Neural-network predictions for real and hypothetical materials

| Crystal | Space group | System | Functional | Remark | Result |
|---|---|---|---|---|---|
| P4/mmm MnPt(001) on P-4m2 AlGaAs2(001) [zincblende (100)] | - | - | ML-r2SCAN+rVV10 with HSE06 band edges | this method failed a lab check | φ$_{Bn}$ 1.02 eV |
| Ba$_2$Cu$_2$SbP | P$\bar{6}$m2 | - | ML-r2SCAN+rVV10 | - | estimated band gap E$_g$ 0.00 eV |
| InGaAs$_2$ (001) covered by ZrIr$_2$ | - | - | ML-r2SCAN with HSE06 band edges | this method failed a lab check | φ$_{Bn}$ -0.14 eV |
| CaLaTaO$_5$ | C2/c | neutral Ca vacancy (VCa), Ca-rich | ML-DFT (r2SCAN) | - | defect formation energy 9.51 eV |
| Cu$_2$MnSnSe$_2$S$_2$ | C2 | Cu vacancy (VCu), in the growth that favours it most | ML-r2SCAN with HSE06 band edges | further charges may be stable | formation energy ΔE$_f$ with the Fermi level at the center of the bandgap 0.40 eV |
| amorphous Sn62H19In19 oxide | - | - | ML-r2SCAN+rVV10 | a learned potential made the glass | E-modulus 116 GPa |
| CaMg$_2$Bi$_2$ (10$\bar{1}$1) covered by HfTe$_5$ (010) | - | - | ML-r2SCAN+rVV10 with HSE06 band edges | this method failed a lab check | φ$_{Bn}$ 1.20 eV |
| KBH$_3$(110) surface | C2/m | - | ML-r2SCAN+rVV10 | - | IP 5.16 eV |
| ZnCaO$_2$ | R$\bar{3}$m | - | ML-hybrid DFT (HSE06) | - | estimated band gap E$_g$ 4.23 eV |
| SrCaSbF | P4/nmm | Sb-on-F antisite defect (SbF), in the growth that favours it most | ML-r2SCAN with HSE06 band edges | further charges may be stable | formation energy ΔE$_f$ with the Fermi level at the center of the bandgap 3.15 eV |
| InAlN2 | Pna21 | Zn on Al's site | ML-r2SCAN with HSE06 band edges | further charges may be stable | charge-state transition level (0/-) referenced to the VBM 0.87 eV |
| Fm-3m Mg2Si(110) on R-3 In6WO12(12-3-1), fit 2 | - | - | ML-r2SCAN+rVV10 with HSE06 band edges | - | valence band offset E$_v$(Mg$_2$Si) − E$_v$(In$_6$WO$_{12}$) 3.71 eV |
| a-Si$_{0.69}$Ta$_{0.22}$Ti$_{0.09}$O$_{1.668}$N$_{0.294}$ | - | - | ML-r2SCAN+rVV10 | a learned potential made the glass | E-modulus 87 GPa |
| Na2BaTh2N4 | R-3m | - | ML-r2SCAN+rVV10 | - | estimated band gap E$_g$ 1.36 eV |
| ZnS (001) covered by CuS$_2$ | - | - | ML-DFT (r2SCAN) | - | energy per unit interface area 0.57 J/m² |
| amorphous Hf94Si6 oxynitride with 16% N | - | - | ML-r2SCAN+rVV10 | a learned potential made the glass | E-modulus 154 GPa |
| amorphous C76Si24 at 2.627 g/cm³ | - | - | ML-r2SCAN+rVV10 | a learned potential made the glass | formation energy 0.53 eV per atom |
| CaPbTi$_2$O$_6$ | Pmc2$_1$ | temperature: 300 | ML-DFT (r2SCAN) | - | κ$_L$ (avg., isotopically pure, 300 K, r2SCAN-BTE) 2.24 W/(m K) |
| zinc metagermanate (ZnGeO$_3$) | R3c | H in an interstitial position ($\mathrm{H_{i}}$) | an ML model of the study of a defect (r2SCAN, against HSE06's band edges) | further charges may be stable | ΔH$_f$ of the defect at E$_F$ = E$_{VBM}$ + E$_g$/2 in its most favorable growth limit 0.24 eV |
| amorphous Al74Ga26 oxide | - | - | ML-r2SCAN+rVV10 | a learned potential made the glass | mass density 3.73 g cm⁻³ |
| Ni$_2$CoSn$_2$O$_7$ | Aem2 | at 300 K | ML-r2SCAN+U | - | lattice thermal conductivity without isotope scattering 13.6 W/(m K) |
| olivine-type Mg$_2$GeS$_4$ | - | N-on-S substitution (NS) | ML-hybrid DFT (HSE06) | further charges may be stable | charge-state transition level (0/-) referenced to the VBM 0.84 eV |
| PbSn0.5Ti0.5O3/PbSnO3 on LaScO3(001) | - | - | an ML model of a dielectric-dependent hybrid+SOC | this method failed a lab check | valence band offset E$_v$(PbSn$_{0.5}$Ti$_{0.5}$O$_3$) − E$_v$(PbSnO$_3$) 0.22 eV |
| KYOTe | P4/nmm | - | ML-DFT (r2SCAN) | - | effective mass of electrons 0.91 m0 |